These calculated values have been blurred a little, so none is exact

- α-Al2O3, Hf_Al substitution beside substitutional carbon on the aluminum sublattice: approximate HSE06 (remark: C_Al–Hf_Al(-3) has rearranged away from the named sites; the host may rearrange around C_Al–Hf_Al(-3); C_Al–Hf_Al(-4) can rearrange into a lower defect; C_Al–Hf_Al(-4) has rearranged away from the named sites; the host may rearrange around C_Al–Hf_Al(-4); C_Al–Hf_Al(-4) may not be converged) -3/-4 charge-state transition energy above the VBM 6.98 eV
- 2H-AlN, Sc substituting for Al beside C substituting for N: approximate HSE06 (remark: C_N–Sc_Al(+4) may not be converged) (+4/+3) level measured from the valence band maximum -0.02 eV
- 2H-WS2, Mo on W's site next to a vacancy of S: approximate HSE06 0/-1 level relative to the VBM 0.91 eV
- m-ZrO2, Cl_O substitutional defect and Y on the Zr sublattice on neighbouring sites: approximate HSE06 (remark: the host may rearrange around Cl_O–Y_Zr(+2)) transition level above valence band (+4/+2) 0.03 eV
- BeO (P63mc), vacancy-assisted In on Be sites (with V_Be), q = -1, wurtzite: approximate r2SCAN hopping barrier for long-range diffusion (within the (0 0 1) plane) 2.72 eV
- C-type Y2O3, H interstitial beside a V_Y vacancy: approximate HSE06 binding energy with the Fermi level at mid-gap 1.82 eV
- quartz-type GeO2, nearest-neighbour configuration of a single F atom replacing O and the N_O substitutional defect: approximate HSE06 (remark: F_O–N_O(0) has rearranged away from the named sites) charge-neutral pair binding energy 4.39 eV
- InGaZnO4 (P2/m), substitutional N on the O sublattice beside Al replacing a Ga atom, an ordered alloy: approximate HSE06 binding energy for all-neutral constituents -0.24 eV
- HfSiO4 (I41/amd), P-on-Si substitution paired with interstitial H at nearest-neighbour distance: approximate HSE06 (remark: some electrons of P_Si–H_i(-4) may be the host's own; some electrons of P_Si(-3) may be the host's own) binding energy (positive if they attract) (P_Si(-3) + H_i(-1) → P_Si–H_i(-4)) -0.33 eV
- ferroelectric orthorhombic HfO2, Ta substituting for Hf adjacent to one Al atom in place of a host Hf atom: approximate HSE06 charge-neutral pair binding energy 4.08 eV
- 4H-SiC, one Si atom in place of a host C atom immediately neighbouring a single C vacancy: approximate HSE06 (remark: Si_C–v_C can rearrange into a lower defect) transition level above valence band (+2/+1) 1 eV
- MoS2, He atom at an interstitial site in charge state 0, bulk 2H: approximate HSE06 activation energy for migration (within the (0 0 1) plane) 0.86 eV
- bulk hexagonal BN, C on the B site: approximate HSE06 ε(0/-1) − E_V 5.65 eV
- cubic GaAs, first-neighbour pair formed by the Be-on-Ga substitution and one As atom in place of a host Ga atom: approximate HSE06 thermodynamic 0/-1 level above the valence band 1.17 eV
- bixbyite In2O3 (Ia-3), Hf_In-F_i pair: approximate HSE06 (remark: Hf_In–F_i can rearrange into a lower defect; F_i can rearrange into a lower defect) reaction energy gain for Hf_In(+1) + F_i(0) → Hf_In–F_i(+1) 0.38 eV
- silicon, V_Si defect paired with a single As atom replacing Si at nearest-neighbour distance: approximate HSE06 0/-1 level, VBM-referenced 0.62 eV